ML-HSE06 + SOC predicts that the interface of AlAs1−xSbx (x = 0.4375) with AlxGa1−xAs (x = 0.875) on a (110) InP substrate (remark: this method failed a lab check) has a conduction-band offset (Al0.875Ga0.125As minus AlAs0.5625Sb0.4375) of -0.11 eV.

ML-HSE06 + SOC gives the interface of AlAs1−xPx (x = 0.25) with AlAs1−xPx (x = 0.3125) on a (001) GaAs substrate (remark: this method failed a lab check) a conduction-band offset (AlAs0.6875P0.3125 minus AlAs0.75P0.25) of -0.03 eV.

ML-HSE06 + SOC predicts that the interface of AlxGa1−xAs (x = 0.8125) with InxGa1−xP (x = 0.5) on a (110) GaAs substrate (remark: this method failed a lab check) has a conduction-band offset (In0.5Ga0.5P minus Al0.8125Ga0.1875As) of -0.03 eV.

ML-HSE06 + SOC gives the interface of InP1−xSbx (x = 0.4375) with AlxGa1−xSb (x = 0.25) on a (110) InAs substrate (remark: this method failed a lab check) a conduction-band offset (Al0.25Ga0.75Sb minus InP0.5625Sb0.4375) of 0.64 eV.

ML-HSE06 + SOC gives Al0.1875Ga0.8125As/Al0.625Ga0.375As0.875Sb0.125 on GaP0.0625Sb0.9375(001) (remark: this method failed a lab check) a conduction-band offset (Al0.625Ga0.375As0.875Sb0.125 minus Al0.1875Ga0.8125As) of 0.47 eV.

ML-HSE06 + SOC gives Zn0.375Cd0.625Se/Zn0.5Mg0.5Se on MgS0.8125Se0.1875(110) (remark: this method failed a lab check) a conduction-band offset (Zn0.5Mg0.5Se minus Zn0.375Cd0.625Se) of 0.73 eV.

ML-HSE06 + SOC predicts that Ge0.875Sn0.125/MgSe on Ge(110) (remark: this method failed a lab check) has a conduction-band offset (MgSe minus Ge0.875Sn0.125) of 0.53 eV.

ML-HSE06 + SOC gives Hg0.3125Zn0.4375Cd0.25S/In0.625Al0.25Ga0.125P on GaAs(001) (remark: this method failed a lab check) a conduction-band offset (In0.625Al0.25Ga0.125P minus Hg0.3125Zn0.4375Cd0.25S) of 0.86 eV.

ML-HSE06 + SOC predicts that the interface of In0.5Ga0.5As0.5625Sb0.4375 with InP on a (001) GaAs substrate (remark: this method failed a lab check) has a conduction-band offset (InP minus In0.5Ga0.5As0.5625Sb0.4375) of 0.01 eV.

ML-HSE06 + SOC predicts that the interface of Ge with Si1−xGex (x = 0.875) on a (001) GaAs substrate (remark: this method failed a lab check) has a conduction-band offset (Si0.125Ge0.875 minus Ge) of 0.02 eV.

ML-HSE06 + SOC predicts that the interface of In0.3125Al0.6875As0.3125P0.6875 with ZnxMg1−xSe (x = 0.625) on a (001) GaAs substrate (remark: this method failed a lab check) has a conduction-band offset (Zn0.625Mg0.375Se minus In0.3125Al0.6875As0.3125P0.6875) of -0.01 eV.

ML-HSE06 + SOC predicts that the interface of In0.375Ga0.625P0.125Sb0.875 with AlSb on a (110) Al0.875Ga0.125Sb substrate (remark: this method failed a lab check) has a conduction-band offset (AlSb minus In0.375Ga0.625P0.125Sb0.875) of 0.76 eV.

ML-HSE06 + SOC gives Ge/InP on Si(001) (remark: this method failed a lab check) a conduction-band offset (InP minus Ge) of -0.21 eV.

ML-HSE06 + SOC predicts that MgS0.3125Te0.6875/In0.1875Al0.25Ga0.5625As0.4375P0.5625 on GaAs(001) (remark: this method failed a lab check) has a conduction-band offset (In0.1875Al0.25Ga0.5625As0.4375P0.5625 minus MgS0.3125Te0.6875) of -0.01 eV.

ML-HSE06 + SOC predicts that the interface of In0.125Ga0.875As0.1875Sb0.8125 with Al0.625Ga0.375As0.125Sb0.875 on a (001) In0.8125Ga0.1875As0.3125P0.6875 substrate (remark: this method failed a lab check) has a conduction-band offset (Al0.625Ga0.375As0.125Sb0.875 minus In0.125Ga0.875As0.1875Sb0.8125) of 0.23 eV.

ML-HSE06 + SOC predicts that In0.1875Al0.625Ga0.1875As/In0.3125Al0.6875P on In0.25Al0.75As(001) (remark: this method failed a lab check) has a conduction-band offset (In0.3125Al0.6875P minus In0.1875Al0.625Ga0.1875As) of -0.33 eV.